ML-r²SCAN+rVV10 gives Y0.5Ta0.32Hf0.13Sr0.05O1.86 glass (remark: a learned potential made the glass) a volumetric mass density of 6.86 g/cm^3.

ML-r²SCAN+rVV10 predicts that Te0.59Bi0.41O1.795 glass (remark: a learned potential made the glass) has a volumetric mass density of 6.82 g/cm^3.